Estimates, from a fitted model

Columns: ML-estimated polycrystalline Young's modulus [GPa]; ML-estimated highest phonon frequency [cm⁻¹]; ML-estimated melting point [kelvins]
PtSe | 72, 275, 1503
La0.9Nd0.1NiC2 | 200, 1073, 1835
rhombohedral Ir3S8 (R-3) | 200, 485, 1473
C3Ta4N | 490, 638, 3710
H0.67Zr0.33N | 110, 2952, 966
Zr0.55Ti1.45O4 | 220, 811, 2091
NdPN2 | 170, 954, 1711
tetragonal La6Pd (I4/mcm) | 35, 132, 1010
Sc1.24Yb0.76Si2O7 | 200, 1085, 2153
S2Br2O | 16, 941, 363
Cu0.4Ni0.6 | 190, 294, 1364
ZrSrSb2Ni2 | 100, 236, 1517
HfSc2 | 90, 199, 1782
Tb0.85Lu0.15 | 57, 129, 1534
cubic Hf0.01Ta0.99C0.94 (Fm-3m) | 506, 594, 4121
Cr0.0369Fe0.3321As2Pd1.571S | 100, 347, 1049